These calculated values have been blurred a little, so none is exact.

For Li on Mg's site next to a vacancy of O in MgO (Fm-3m), we find the approximate DFT (r2SCAN) binding energy (positive if they attract) (Li_Mg(-1) + v_O(+2) → Li_Mg–v_O(+1)) to be about 1.20 eV.
For a system consisting of Nb on Hf's site next to a vacancy of O in monoclinic HfO2 (P21/c), the approximate hybrid DFT (HSE06) binding energy (positive if they attract) (Nb_Hf(0) + v_O(+1) → Nb_Hf–v_O(+1)) is 0.66 eV.
We consider Al substituting for Hf paired with Si substituting for Hf in ordered Hf0.5Zr0.5O2 (Pc, no. 7, chemically ordered alloy) (remark: the host may rearrange around Al_Hf–Si_Hf(+2); the host may rearrange around Al_Hf(+1)), for which the approximate hybrid DFT (HSE06) binding energy (positive if they attract) (Al_Hf(+1) + Si_Hf(+1) → Al_Hf–Si_Hf(+2)) is about 0.84 eV.
Going by approximate hybrid DFT (HSE06), the binding energy (positive if they attract) (Hf_Si(0) + Zr_Si(-1) → Hf_Si–Zr_Si(-1)) for Hf on Si's site next to Zr on Si's site in alpha-quartz SiO2 (P3221) should be about 0.9 eV.
For La substituting for Hf paired with Ti substituting for Hf in ordered Hf0.5Zr0.5O2 (Pc, no. 7, chemically ordered alloy) (remark: the host may rearrange around La_Hf–Ti_Hf(+2); the host may rearrange around La_Hf(+1)), we find the approximate hybrid DFT (HSE06) binding energy (positive if they attract) (La_Hf(+1) + Ti_Hf(+1) → La_Hf–Ti_Hf(+2)) to be 0.07 eV.
For Sr substituting for Hf paired with Ta substituting for Hf in monoclinic hafnium oxide (P2_1/c, no. 14) (remark: the host may rearrange around Sr_Hf–Ta_Hf(+2); the host may rearrange around Sr_Hf(+2)), the approximate hybrid DFT (HSE06) binding energy (positive if they attract) (Fermi level at the host's own trapped hole's level) is -0.51 eV.
For the binding energy (positive if they attract) (B_Si(+1) + Ti_Hf(0) → B_Si–Ti_Hf(+1)) for B on Si's site next to Ti on Hf's site in HfSiO4 (I41/amd) (remark: the host may rearrange around B_Si–Ti_Hf(+1)), the approximate DFT (r2SCAN) value is about 0.3 eV.
The approximate hybrid DFT (HSE06) data give the binding energy (positive if they attract) (Fermi level at the host's own trapped hole's level) for Zr substituting for Sc paired with the H interstitial in cubic scandium oxide (Ia-3, no. 206) as -0.2 eV.
Note on In substituting for Sn paired with a vacant O site in α-tin monoxide: binding energy (positive if they attract) (Fermi level at mid-gap) with approximate hybrid DFT (HSE06) is about 0.45 eV.
For In substituting for Ga paired with Mg substituting for Ga in GaN (gallium nitride), the binding energy (positive if they attract) (In_Ga(0) + Mg_Ga(-1) → In_Ga–Mg_Ga(-1)) expected from approximate DFT (r2SCAN) is about -0.1 eV.
Approximate hybrid DFT (HSE06) puts the binding energy (positive if they attract) (Fermi level at mid-gap) for Ca substituting for Hf paired with Ca substituting for Hf in monoclinic hafnium oxide (P2_1/c, no. 14) at about -0.45 eV.
With approximate PBE0, the binding energy (positive if they attract) (Ge_Si(0) + Mg_Si(-2) → Ge_Si–Mg_Si(-2)) for Ge substituting for Si paired with Mg substituting for Si in α-quartz silica (P3_221, no. 154) is -0.39 eV.
The binding energy (positive if they attract) (Cu_Zn(0) + F_O(+1) → Cu_Zn–F_O(+1)) that approximate hybrid DFT (HSE06) assigns to Cu substituting for Zn paired with F substituting for O in ZnO (zinc oxide) is about 0.1 eV.
Property: binding energy (positive if they attract) (N_O(-1) + H_i(-1) → N_O–H_i(-2)); system: N substituting for O paired with the H interstitial in m-hafnium oxide; approximate hybrid DFT (HSE06) value: 0.09 eV.
At the approximate PBE0 level, the binding energy (positive if they attract) (Ti_Hf(-1) + v_O(0) → Ti_Hf–v_O(-1)) for Ti on Hf's site next to a vacancy of O in monoclinic HfO2 (P21/c) is about -0.2 eV.
Modelling W substituting for Hf paired with a vacant Hf site in ordered Hf0.5Zr0.5O2 (Pc, no. 7, chemically ordered alloy) (remark: W_Hf–v_Hf can rearrange into a lower defect; v_Hf can rearrange into a lower defect; a level of W_Hf–v_Hf may be missing) with approximate PBE0, one finds that the binding energy (positive if they attract) (W_Hf(+1) + v_Hf(-4) → W_Hf–v_Hf(-3)) is 0.68 eV.
Note that the approximate hybrid DFT (HSE06) binding energy (positive if they attract) (Fermi level at mid-gap) for Al substituting for Ti paired with Sc substituting for Ti in tetragonal strontium titanate (remark: sensitive to the host's soft mode; the perfect host can distort, which the reference lacks) is 0.23 eV.
